README: all listed values are machine-learned estimates of what the stated method would give and should not be cited as calculations or measurements. Some random noise has been added.

Estimated r2SCAN predicts the best-site segregation energy (interface minus semiconductor interior) for the Ni3Ge/SiGe(001) heterointerface hosting P on a host lattice site (remark: an idealized interface) to be -1.1 eV.
For reference, the estimated HSE06 overall cluster binding energy (all species neutral, positive when more stable than the fully separated parts) for the vacancy-centred InSnV cluster in silicon is 2.6 eV.
Note that the estimated HSE06 binding energy (neutral pair relative to its separate neutral parts, positive if bound) for one Ag atom in an interstitial position paired with an empty Si lattice site at nearest-neighbour distance in SiGe, ordered as zinc blende (the real alloy is random) is 3.3 eV.
Result for one Hf atom in place of a host Si atom immediately neighbouring Be at a site normally held by Ge in SiGe (F-43m), estimated HSE06 level, binding energy (separated minus paired, all defects neutral): about 1.3 eV.
